Within ML-r²SCAN, a-Zr<sub>45</sub>Ta<sub>35</sub>Cr<sub>13</sub>Ti<sub>7</sub> (remark: a learned potential made the glass; the modulus is about 15% above a fully relaxed glass's) is found to have a Young modulus of 80 GPa.

AlNiLa [P-62m, No. 189] was studied in ML-r²SCAN, where its B<sub>0</sub> equals 79 GPa.

Within ML-r²SCAN, the (021) face of ReNb<sub>2</sub> [Cmcm, No. 63] is found to have an electron work function of 3.62 eV.

Within ML-r2SCAN+rVV10 with HSE06 band edges, hexagonal Li<sub>3</sub>P(0001) covered by 3C-Ag(111) (remark: this method failed a lab check) is found to have a Schottky barrier height for electrons of 0.22 eV.